Neural-network predictions for possibly hypothetical materials (not first-principles results)

formula	functional	remark	predicted Tauc gap energy E_T [eV]
amorphous Ta74Sr22Hf4 oxide	ML-r2SCAN with HSE06's shift	a learned potential made the glass; this method failed a lab check	4.8
amorphous La59Ta41 oxide	ML-r2SCAN with HSE06's shift	a learned potential made the glass; this method failed a lab check	5.1
glassy Al₀.₇₉Zn₀.₂₁O₁.₃₉₅	ML-r2SCAN with HSE06's shift	a learned potential made the glass; this method failed a lab check	4.5
glassy Zr17.25Ti14.93Ta1O66.83	ML-r2SCAN with HSE06's shift	a learned potential made the glass; this method failed a lab check	4.2
amorphous B62Ag34Al4 oxide	ML-r2SCAN with HSE06's shift	a learned potential made the glass; this method failed a lab check	4.2
glassy silver-selenium-sulfur (17 at.% Ag, 51 at.% Se and 32 at.% S)	ML-r2SCAN with HSE06's shift	a learned potential made the glass; this method failed a lab check	0.9
glassy Ti17Al13.2Ta4.5O65.2	ML-r2SCAN with HSE06's shift	a learned potential made the glass; this method failed a lab check	4.2
glassy Te26.7Ge6.7O66.7	ML-r2SCAN with HSE06's shift	a learned potential made the glass; this method failed a lab check	3.7
amorphous Si57B43 oxynitride with 37% N	ML-r2SCAN with HSE06's shift	a learned potential made the glass; this method failed a lab check	5.3
glassy Y34.8Hf4.3O60.9	ML-r2SCAN with HSE06's shift	a learned potential made the glass; this method failed a lab check	5.3
glassy Hf19.3Ti6.8Zr4.4Al3.4O66.1	ML-r2SCAN with HSE06's shift	a learned potential made the glass; this method failed a lab check	4.4
glassy germanium-tellurium-selenium-sulfur (42 at.% Ge, 39 at.% Te, 11 at.% Se and 8 at.% S)	ML-r2SCAN with HSE06's shift	a learned potential made the glass; this method failed a lab check	0.5